HfGa3/BAs(001) contact
functional: ML-r²SCAN
interfacial energy σ: 1.00 J m-2